Estimates, from a fitted model

# ML-estimated melting point [K]; ML-estimated Debye temperature [K]; ML-estimated bulk modulus [GPa]
Rb$_3$P = 870, 142, 14.4
NaSb$_2$ = 730, 175, 23.4
K$_2$Ga$_2$Sb$_2$S$_9$ = 890, 211, 20.2
SeI$_4$ = 380, 103, 9.8
SiPtF$_6$ (R$\bar{3}$) = 740, 305, 33.7
Ni$_2$SeO$_4$ = 1500, 461, 115
SmBiS$_4$ = 1300, 228, 59
Te3PbN4 = 680, 169, 29.9
MnFeSb = 1200, 288, 73
LuSn = 1800, 228, 71
Cs2EuCd2HBr7 = 700, 120, 15.9
PrAu3Pd7 = 1600, 232, 152
Mg3GeO (Pm-3m) = 1700, 546, 86
LiBr0.9Cl0.1 = 800, 267, 27.3
Ca2KAlF8 = 1300, 421, 60
K$_3$SbCl$_6$ = 640, 174, 13.7
Fe$_{0.53}$Ni$_{0.47}$ = 1600, 420, 168
Mg$_3$Sc = 1100, 414, 46.7
Ba$_{0.2}$Zn$_{0.8}$F$_2$ = 1100, 351, 74